Values estimated by a neural network (not calculations).

## Sr9Tm6Co6Si15B4 [P-31m]
ML-r2SCAN results
remark: 4f moments left out
magnetic moment per atom: 0.001 μB per atom

## Hf3Rh4Sn [P4/mmm]
ML-r2SCAN results
bulk modulus −V(∂P/∂V): 190 GPa